Estimates for ideal, clean interfaces

Formula, Functional, Remark, Interfacial work of separation [J m-2]
Ti(0001)/TiAl-terminated Ti3AlC(111) (antiperovskite structure), ML-estimated r2SCAN+rVV10, "this method has passed no lab check, and failed one on pairs that react", 4.26
Ni(001)/HfO2(001) (tetragonal zirconia structure), ML-estimated r2SCAN+rVV10, this method failed a lab check: a work of adhesion's change between two substrates, 1.63
PrHg(110) (Pm-3m) on top of TiIr3(111) (Pm-3m), ML-estimated r2SCAN+rVV10, -, 3.23
Pt3Ge(101) (I4/mcm) on top of Fe(111) (Im-3m), ML-estimated r2SCAN+rVV10, -, 4.02
RuB2(100) (Pmmn) on top of RbDyS2(10-14) (R-3m), ML-estimated r2SCAN+rVV10, this method failed a lab check: work of separation, 1.49
Ba2Nb5O9(001) (P4/mmm) on top of Fe(100) (Im-3m), ML-estimated r2SCAN+rVV10, -, 3.15
TiN(001)/SrMoO4(001) (scheelite structure), ML-estimated r2SCAN+rVV10, this method failed a lab check: a work of adhesion's change between two substrates, 0.85
YbIn(110) (Pm-3m) on top of Rh(111) (Fm-3m), ML-estimated r2SCAN+rVV10, -, 3.52
Cu2SnTe3(010) (Imm2) on top of CuAlS2(110) (I-42d), ML-estimated r2SCAN+rVV10, this method failed a lab check: work of separation, 0.42
SrGa2Te4(010) (Cccm) on top of GaSe(0001) (P-6m2), ML-estimated r2SCAN+rVV10, -, 0.29
Ta(110) (Im-3m) on top of B(11-20) (R-3m), ML-estimated r2SCAN+rVV10, this method failed a lab check: work of separation, 4.04
Rh2P(111) (Fm-3m) on top of Ti5Al2C3(0001) (R-3m), ML-estimated r2SCAN+rVV10, -, 4.61
YAg(110) (Pm-3m) on top of ZrB2(11-20) (P6/mmm), ML-estimated r2SCAN+rVV10, -, 2.97
As2Se3(010) (P21/c) on top of Rb2P3(111) (Fmmm), ML-estimated r2SCAN+rVV10, -, 0.46
ZrH2(101) (I4/mmm) on top of CuAl2(110) (I4/mcm), ML-estimated r2SCAN+rVV10, -, 2.04
Mn5Ge3(10-10) (P63/mcm) on top of Bi2Ru2O7(110) (Fd-3m), ML-estimated r2SCAN+rVV10, -, 2.66